Cs4CaH6 (R-3c) was studied in ML-r2SCAN+rVV10 shifted to the HSE06 gap, where its refractive index at a wavelength of 589 nm equals 1.78.
orthorhombic AgGaTe2 (silver gallium telluride) (Pna2_1, no. 33) was studied in ML-r2SCAN+rVV10 shifted to the HSE06 gap, where its refractive index at a wavelength of 589 nm equals 3.56.
monoclinic Al2RhBO6 (C2/c, no. 15) was studied in ML-r2SCAN shifted to the HSE06 gap+SOC, where its refractive index at a wavelength of 589 nm equals 2.00.
monoclinic VZrNaO5 (C2/c, no. 15) was studied in ML-r2SCAN shifted to the HSE06 gap, where its refractive index at a wavelength of 589 nm equals 2.00.